Machine-learning estimates, not calculations

body-centered cubic Mo (110) deposited on GdFeO3-type SrRuO3 (010) was studied in ML-estimated r²SCAN+rVV10, where its work of separation equals 4.3 J/m².